Crystal; Symmetry; System; Theory; Remark; Result
Fr5P2Nb3O10F10; No. 7; -; ML-r2SCAN; -; static dielectric constant ε0 11.6
Cu2ZnIn2S5; No. 8; (11-1) facet; ML-r2SCAN; -; r2SCAN Ead(H2O) -0.93 eV
LaPdAs; I41md; -; ML-r2SCAN; -; rigidity modulus 37.9 GPa
CsNa4Sn2Hg2F13; No. 123; -; ML-r2SCAN; -; high-frequency dielectric constant ε∞ (r2SCAN) 2.69
Ti6(OH)P5Br; No. 10; (001) facet; ML-r2SCAN+D4; -; specific surface energy 0.08 J m⁻²
PrTh2Rh6C3; Pnma; -; ML-r2SCAN; -; bulk modulus B 176 GPa
V2Ga2B3As3O20; No. 12; -; ML-r2SCAN; -; static dielectric constant ε0 11.9
InGa2AlS4; P3m1; (11-22) surface; ML-r2SCAN+D4; -; VBM depth below vacuum 5.84 eV
C10H14Cl4ZnP4; No. 15; interchange of one Cl atom and one P atom, charge: 0; ML-r2SCAN+rVV10; -; defect formation energy E_form of a closely spaced antisite pair 3.76 eV
H-terminated diamond(100)/WIr interface; -; -; ML-r2SCAN with HSE06 band edges; this method failed a lab check; n-type Schottky barrier 4.83 eV
junction between Ba0.5Ca0.5TiO3 and potassium metaantimonate on a (001) SrTiO3 substrate; -; -; an ML model of a dielectric-dependent hybrid with spin–orbit coupling; this method failed a lab check; valence band step from KSbO3 to Ba0.5Ca0.5TiO3 0.69 eV
MgPd6Sn4; No. 187; -; ML-r2SCAN; -; E_form -0.48 eV/atom
half-Heusler DyNiSb(110)/orthorhombic lead bromide (101) heterointerface, fit 2; -; -; ML-r2SCAN+rVV10 with HSE06 band edges; 4f levels left out; valence band step from PbBr2 to DyNiSb 2.86 eV
cuprite cuprous oxide (110) covered by cubic cobalt(II,III) oxide (110); -; -; ML-r2SCAN+rVV10; this method failed a lab check; interfacial work of separation 1.67 J m⁻²
molybdenum(110)/zirconium disulfide monolayer junction; -; -; ML-r2SCAN+rVV10 with HSE06 band edges; this method failed a lab check; n-type Schottky barrier 0.55 eV
Cs5Si2Pt3F25; R-3; -; ML-r2SCAN; -; E_form -2.67 eV/atom
La2YO3; No. 164; (01-11) facet; ML-r2SCAN+rVV10; -; electron work function 2.74 eV
β-Al0.25In0.25Ga1.5O3/β-Al1.25Ga0.75O3 on β-Ga2O3(001); -; -; an ML model of a dielectric-dependent hybrid with spin–orbit coupling; this method failed a lab check; valence band step from β-Al1.25Ga0.75O3 to β-Al0.25In0.25Ga1.5O3 0.20 eV
AlGaAs2(001)/pentaniobium trisilicide interface; -; -; ML-r2SCAN with HSE06 band edges; this method failed a lab check; n-type Schottky barrier 0.87 eV
junction between potassium niobate and barium stannate on a (001) LaScO3 substrate; -; -; an ML model of a dielectric-dependent hybrid with spin–orbit coupling; this method failed a lab check; valence band step from BaSnO3 to KNbO3 0.65 eV
Ag2Bi2O3; I4/mmm; -; ML-r2SCAN+rVV10; -; bulk modulus B 80 GPa
CrB-type nickel monoboride (110) contact to cubic zinc aluminate (110); -; -; ML-r2SCAN+rVV10 with HSE06 band edges; this method failed a lab check; n-type Schottky barrier 2.64 eV
monolayer PtS2 on Ti3C2Cl2; -; -; ML-r2SCAN+rVV10 with HSE06 band edges; this method failed a lab check; n-type Schottky barrier 0.45 eV
RbCeCdSe3; Cmcm; -; ML-r2SCAN; -; high-frequency dielectric constant ε∞ (r2SCAN) 4.90